Output of a DFT surrogate for real and hypothetical materials (not calculations).

ML-r2SCAN with HSE06's shift run on a-Nb0.78Sr0.22O2.17 (remark: a learned potential made the glass; this method failed a lab check) finished: predicted optical band gap (Tauc) = 4.32 eV
ML-r2SCAN with HSE06's shift run on amorphous Te23Si4Se73 (remark: a learned potential made the glass; this method failed a lab check) finished: predicted optical band gap (Tauc) = 1.06 eV
ML-r2SCAN with HSE06's shift run on amorphous Ge74Ni26 oxide (remark: a learned potential made the glass; this method failed a lab check) finished: predicted optical band gap (Tauc) = 4.28 eV
ML-r2SCAN with HSE06's shift run on a-Zr0.78Sr0.13Si0.09O1.87 (remark: a learned potential made the glass; this method failed a lab check) finished: predicted optical band gap (Tauc) = 5.24 eV
ML-r2SCAN with HSE06's shift run on a-Si0.8Ba0.1Al0.1O1.85 (remark: a learned potential made the glass; this method failed a lab check) finished: predicted optical band gap (Tauc) = 6.78 eV
ML-r2SCAN with HSE06's shift run on amorphous As40Ge14Se46 (remark: a learned potential made the glass; this method failed a lab check) finished: predicted optical band gap (Tauc) = 1.37 eV
ML-r2SCAN with HSE06's shift run on a-Ge0.52Zr0.48O2 (remark: a learned potential made the glass; this method failed a lab check) finished: predicted optical band gap (Tauc) = 5.15 eV
ML-r2SCAN with HSE06's shift run on a-W0.69Y0.31OxNy (N/(N+O) = 0.56) (remark: a learned potential made the glass; this method failed a lab check) finished: predicted optical band gap (Tauc) = 3.05 eV